Surrogate-model predictions

PdGa(100) (P213)/V2GaC(0001) (P63/mmc) interface; ML-estimated r2SCAN+rVV10; work of separation: 3.85 J/m²
YSi2(11-20) (P6/mmm)/Mo3Si(111) (Pm-3n) interface; ML-estimated r2SCAN+rVV10; work of separation: 3.73 J/m²
Cr5B3(101) (I4/mcm)/TiO2(112) (I41/amd) interface; ML-estimated r2SCAN+rVV10 (remark: this method failed a lab check: work of separation); work of separation: 2.36 J/m²
Mo(110) coating on CaTiO3(001) (orthorhombic perovskite type); ML-estimated r2SCAN+rVV10 (remark: this method failed a lab check: a work of adhesion's change between two substrates); work of separation: 1.96 J/m²
Pd(001) on Li3PO4(110) (lithiophosphate structure); ML-estimated r2SCAN+rVV10 (remark: this method failed a lab check: a work of adhesion's change between two substrates); work of separation: 0.63 J/m²
R-3m CaUO4(01-12) on P-3m1 Ho2O2Se(0001); ML-estimated r2SCAN+rVV10; work of separation: 1.65 J/m²
Cu(111) (Fm-3m)/Rb2PtC2(10-10) (P-3m1) interface; ML-estimated r2SCAN+rVV10 (remark: this method failed a lab check: work of separation); work of separation: 0.55 J/m²
Mo(100) (Im-3m)/Ni(111) (Fm-3m) interface; ML-estimated r2SCAN+rVV10; work of separation: 4.92 J/m²